Estimates for ideal, clean interfaces

Fddd TiGe2(001) on P-3m1 HfS2(0001) by ML-estimated r2SCAN+rVV10 (remark: this method failed a lab check: work of separation) -> work of separation per unit area 0.6 J/m^2
Fm-3m Fe3Al(110) on R-3m Sr2NBr(10-14) by ML-estimated r2SCAN+rVV10 (remark: this method failed a lab check: work of separation) -> work of separation per unit area 1.6 J/m^2